Machine-learning estimates, not calculations

{"compound": "Cu2O", "space_group": "Pn-3m", "system": "Br on O's site next to Li on Cu's site", "method": "surrogate HSE06", "binding energy (positive if they attract) (Br_O(-1) + Li_Cu(0) → Br_O–Li_Cu(-1)) [eV]": 0.16}
{"compound": "bixbyite In2O3", "space_group": "Ia-3", "system": "Cu on In's site next to Sc on In's site", "method": "ML-HSE06", "binding energy (positive if they attract) (Cu_In(+1) + Sc_In(0) → Cu_In–Sc_In(+1)) [eV]": 0.32}
{"compound": "cubic BN", "system": "fluorine-tantalum pair (F_N–Ta_B)", "method": "ML-estimated HSE06", "binding energy (positive if they attract) (F_N(-1) + Ta_B(-1) → F_N–Ta_B(-2)) [eV]": 4.31}
{"compound": "4H-SiC", "system": "hydrogen-zinc pair (H_Si–Zn_C)", "method": "ML-estimated HSE06", "binding energy (positive if they attract) (H_Si(-1) + Zn_C(+1) → H_Si–Zn_C(0)) [eV]": 3.7}
{"compound": "baddeleyite (ZrO₂)", "system": "sodium-phosphorus pair (Na_Zr–P_Zr)", "method": "ML-estimated HSE06", "binding energy (positive if they attract) (Na_Zr(-3) + P_Zr(-1) → Na_Zr–P_Zr(-4)) [eV]": 0.13}
{"compound": "cubic CdTe", "system": "tin-tin pair (Sn_Cd–Sn_Cd)", "method": "ML-estimated HSE06", "binding energy (positive if they attract) (Sn_Cd(+2) + Sn_Cd(+2) → Sn_Cd–Sn_Cd(+4)) [eV]": -0.98}
{"compound": "α-Al₂O₃", "system": "sulfur-sodium pair (S_O–Naᵢ)", "method": "ML-estimated HSE06", "binding energy (positive if they attract) (S_O(0) + Na_i(+1) → S_O–Na_i(+1)) [eV]": 0.2}
{"compound": "wurtzite AlN", "space_group": "P63mc", "system": "Sn on Al's site next to Sr on Al's site", "method": "ML-HSE06", "binding energy (positive if they attract) (between neutral defects) [eV]": 4.04}
{"compound": "HfZrO4", "space_group": "Pc", "system": "Cu on Zr's site next to Ti on Zr's site, an ordered alloy", "method": "estimated HSE06", "binding energy (positive if they attract) (Cu_Zr(0) + Ti_Zr(0) → Cu_Zr–Ti_Zr(0)) [eV]": 0.35}
{"compound": "A-type La₂O₃", "system": "iron-oxygen pair (Fe_La–Oᵢ)", "method": "ML-HSE06", "binding energy (positive if they attract) (Fe_La(+1) + O_i(0) → Fe_La–O_i(+1)) [eV]": 0.38}
{"compound": "quartz (SiO₂)", "space_group": "P3₂21, #154", "system": "rhenium-fluorine pair (Re_Si–Fᵢ)", "method": "surrogate HSE06", "binding energy (positive if they attract) (Re_Si(0) + F_i(-1) → Re_Si–F_i(-1)) [eV]": 0.68}
{"compound": "anatase TiO₂", "system": "sodium-scandium pair (Na_Ti–Sc_Ti)", "method": "surrogate HSE06", "binding energy (positive if they attract) (Fermi level at the host's own trapped hole's level) [eV]": -0.14}
{"compound": "MgO", "space_group": "Fm3̄m, #225", "system": "arsenic-lithium pair (As_O–Li_Mg)", "method": "ML-predicted HSE06", "binding energy (positive if they attract) (As_O(+5) + Li_Mg(-1) → As_O–Li_Mg(+4)) [eV]": 3.5}
{"compound": "zinc-blende GaAs", "space_group": "F4̄3m, #216", "system": "oxygen-sodium pair (O_As–Naᵢ)", "method": "ML-estimated HSE06", "binding energy (positive if they attract) (O_As(+1) + Na_i(+1) → O_As–Na_i(+2)) [eV]": -0.16}
{"compound": "CaF₂", "space_group": "Fm3̄m, #225", "system": "sulfur-zirconium pair (S_F–Zr_Ca)", "method": "surrogate HSE06", "binding energy (positive if they attract) (Fermi level at the conduction band's bottom) [eV]": 0.56}
{"compound": "zinc-blende InP", "space_group": "F4̄3m, #216", "system": "iron-copper pair (Fe_In–Cuᵢ)", "method": "ML-predicted HSE06", "binding energy (positive if they attract) (Fe_In(0) + Cu_i(+1) → Fe_In–Cu_i(+1)) [eV]": 0.19}